Estimates, from a fitted model

Keep in mind that the ML-estimated mean atomic volume of SrSi3 is 20.3 Å³.

Keep in mind that the ML-estimated mean atomic volume of Rb2CaPdBr6 is 32.6 Å³.

Keep in mind that the ML-estimated mean atomic volume of Sn2H10P6O7 is 13.52 Å³.

Keep in mind that the ML-estimated mean atomic volume of AgBC5F3H5O is 10.65 Å³.

Keep in mind that the ML-estimated mean atomic volume of LiCe2YZnSi3 is 20.2 Å³.

Keep in mind that the ML-estimated mean atomic volume of GdBr5O14 is 16.71 Å³.

Keep in mind that the ML-estimated mean atomic volume of Te7Br3ClOF2 is 27.8 Å³.

Keep in mind that the ML-estimated mean atomic volume of SrBi2 is 35.2 Å³.

Keep in mind that the ML-estimated mean atomic volume of Na2AlPb is 27.5 Å³.

Keep in mind that the ML-estimated mean atomic volume of As3SnIn5Te is 30.2 Å³.

Keep in mind that the ML-estimated mean atomic volume of Rb5CuI2O2 is 32.1 Å³.